Neural-network predictions for materials that may not exist:

We ran ML-r2SCAN on Sc₃Cu₂In (P4/mmm, #123) and found that its vt is 2.79 km s⁻¹.
When LaSi2 (P-3m1) is calculated with ML-r2SCAN, the spectral reflectance R(λ) at 550 nm is 52.5 %.
We ran ML-r2SCAN+rVV10, against HSE06's band edges on a Li substitutional on Zn in CdZn₄Te₅ (P3m1, #156) and found that its deepest defect transition level, from the nearer of the VBM and CBM is 0.166 eV.
We ran ML-r2SCAN on Na2MgI4 (Pbam) and found that its single-crystal elastic constant C66 is 9.5 GPa.
When TaMoO₄ (P1, #1) is calculated with ML-r2SCAN+U, the specific heat cv at 298 K is 0.331 kJ/(kg K).
When K₂MgCdP₂ (P3m1, #156) is calculated with ML-r2SCAN, the crystallographic density Dx is 2.95 g cm⁻³.
When Ho₂₀HgSb₃Au₈ (Imm2, #44) is calculated with ML-r2SCAN, the N(EF) including spin-orbit coupling is 0.66 per eV per atom.
We ran ML-r2SCAN on SmY₃Mg₂Ag₁₂ (Pmmm, #47) and found that its spectral reflectance R(λ) at 550 nm is 65.3 %.